Learned estimates of DFT results for possibly hypothetical materials (not calculations).

When a (10-14)-oriented surface of MgIn2Te4 (space group #166) (from the bulk band edges) is calculated with ML-r2SCAN+rVV10, the ionization potential is 5.26 eV.